Estimated by a model fitted to DFT

Formula & Method & Remark & Ideal work of separation [J m⁻²] \\
\hline
rhombohedral SmSI (0001) covered by orthorhombic NaMgF3 (010) & surrogate r2SCAN+rVV10 & - & 0.24 \\
hexagonal Tc (10-11) covered by hexagonal Hf3Al3C5 (0001) & surrogate r2SCAN+rVV10 & - & 4.01 \\
Fm-3m Ir(100) on Pm-3m ScPd3(110) & surrogate r2SCAN+rVV10 & - & 4.43 \\
cubic Na2S (111) covered by cubic InP (111)A & surrogate r2SCAN+rVV10 & - & 0.47 \\
tetragonal BaWO4 (101) covered by orthorhombic NiSb2 (010) & surrogate r2SCAN+rVV10 & this method failed a lab check: work of separation & 0.36 \\
tetragonal HgCdTe2 (100) [zincblende (110)] covered by hexagonal Mg (10-10) & surrogate r2SCAN+rVV10 & this method failed a lab check: work of separation & 1.14 \\
TeO2 (101) (paratellurite type) with a Sb (0001) overlayer & surrogate r2SCAN+rVV10 & this method failed a lab check: a work of adhesion's change between two substrates & 0.24 \\
trigonal SnSe2 (0001) covered by TaN (10-10) (P-62m) & surrogate r2SCAN+rVV10 & this method failed a lab check: work of separation & 2.22 \\
I41/amd Mo2N(100) on I4/mmm TaNi2(110) & surrogate r2SCAN+rVV10 & - & 4.19 \\
cubic TiPtSn (100) covered by cubic Pd13Te3 (100) & surrogate r2SCAN+rVV10 & this method failed a lab check: work of separation & 3.4 \\
cubic CsPbBr3 (110) covered by cubic Ge (100) & surrogate r2SCAN+rVV10 & - & 0.52 \\
tetragonal AuBr (001) covered by cubic LiGa (100) & surrogate r2SCAN+rVV10 & this method failed a lab check: work of separation & 0.41 \\
trigonal Cs2PtC2 (10-10) covered by rhombohedral Al4C3 (0001) & surrogate r2SCAN+rVV10 & - & 0.38 \\
monoclinic CoGe (110) covered by rhombohedral MoB2 (10-11) & surrogate r2SCAN+rVV10 & - & 4.31 \\
tetragonal TiAl3 (112) covered by cubic LaS (100) & surrogate r2SCAN+rVV10 & - & 1.36 \\
R-3m PtCoO2(0001) on Fm-3m PbS(111) & surrogate r2SCAN+rVV10 & this method failed a lab check: work of separation & 1.84 \\
cubic Mg2GeO4 (110) covered by cubic Fe (100) & surrogate r2SCAN+rVV10 & this method failed a lab check: work of separation & 1.95 \\
OsB2 (210) (ruthenium diboride type) with a Fe (110) overlayer & surrogate r2SCAN+rVV10 & this method has passed no lab check, and failed one on pairs that react & 3.76 \\
cubic SnF3 (100) covered by tetragonal MoSi2 (001) & surrogate r2SCAN+rVV10 & this method failed a lab check: work of separation & 1 \\
cubic ScSb (100) covered by trigonal Ta2C (0001) & surrogate r2SCAN+rVV10 & - & 2.77 \\
R-3m KPrO2(10-14) on Immm CsS(010) & surrogate r2SCAN+rVV10 & - & 0.29 \\
Fm-3m Co(111) on R-3m CaCN2(01-12) & surrogate r2SCAN+rVV10 & this method failed a lab check: work of separation & 0.76 \\
P6/mmm NdGa2(10-12) on Pm-3m BaSnO3(100) & surrogate r2SCAN+rVV10 & this method failed a lab check: work of separation & 2.71 \\
cubic BaZrO3 (100) covered by tetragonal MnIr (110) & surrogate r2SCAN+rVV10 & this method failed a lab check: work of separation & 1.64 \\
cubic Cs2SnCl6 (111) covered by rhombohedral Sb (0001) & surrogate r2SCAN+rVV10 & this method failed a lab check: work of separation & 0.23 \\
P63/mcm Zr5Al3C(10-11) on Pnma PbBr2(001) & surrogate r2SCAN+rVV10 & this method failed a lab check: work of separation & 1.44 \\
I-42d ZnSnAs2(100) on I-42d ZnSnP2(100) & surrogate r2SCAN+rVV10 & - & 1.71 \\
orthorhombic AuSn4 (110) covered by cubic Ti3InN (100) & surrogate r2SCAN+rVV10 & - & 2.31 \\
cubic LiAlSi (110) covered by cubic Li (110) & surrogate r2SCAN+rVV10 & this method failed a lab check: work of separation & 1.36 \\
cubic LaSn3 (100) covered by orthorhombic Pt2Ge3 (201) & surrogate r2SCAN+rVV10 & - & 1.95 \\
hexagonal GaS (0001) covered by cubic NiAl (111) & surrogate r2SCAN+rVV10 & this method failed a lab check: work of separation & 0.88 \\
cubic SrS (100) covered by cubic NdB6 (111) & surrogate r2SCAN+rVV10 & this method failed a lab check: work of separation & 0.57 \\